1. monoclinic YTaO4 (yttrium tantalum oxide) (C2/c): ML-r²SCAN, of the electrons alone, at long wavelengths index of refraction 2.1
2. rhombohedral MnScO3 (manganese scandium oxide) (R3m): ML-r²SCAN and HSE06 index of refraction 2.2
3. monoclinic BaCaSmSbO6 (Pc): ML-hybrid DFT (HSE06) index of refraction 1.9
4. monoclinic BaSr2CaS4 (barium strontium calcium sulfide) (P2/m): ML-r²SCAN and r²SCAN+rVV10 index of refraction 2.1
5. orthorhombic GdHO (Pnma): ML-hybrid DFT (HSE06) index of refraction 2.1
6. monoclinic Cs3PaSn2S6 (cesium protactinium tin sulfide) (C2/m): ML-r²SCAN, of the electrons alone, at long wavelengths index of refraction 2.5
7. MgAl8SiAs3P7 (Pc): ML-hybrid DFT (HSE06) index of refraction 2.7
8. BaV2O6 (C2/m): ML-DFT (r2SCAN) index of refraction 1.9
9. scheelite-type CaSeO4: ML-PBEsol+U index of refraction 1.8
10. orthorhombic YWO3 (yttrium tungsten oxide) (Pnma): ML-HSE06, on the structure from r²SCAN+U+rVV10, of the electrons alone, at long wavelengths index of refraction 2.4
11. MgPdO3 (P21/c): ML-r²SCAN and HSE06 index of refraction 2.5
12. double perovskite Ba2ScSbO6: ML-r²SCAN, of the electrons alone, at long wavelengths index of refraction 2.0
13. orthorhombic SrZnS2 (strontium zinc sulfide) (Pna2_1): ML-r²SCANh, of the electrons alone, at long wavelengths index of refraction 2.1
14. cubic Cs2LiMn(CN)6 (Fm-3m): ML-r²SCAN, of the electrons alone, at long wavelengths index of refraction 1.7
15. monoclinic KInW2O8 (potassium indium tungsten oxide) (C2/c): ML-hybrid DFT (HSE06) index of refraction 1.9
16. trigonal Ti2(CN2)N2 (P-3m1): ML-r²SCAN, of the electrons alone, at long wavelengths index of refraction 2.8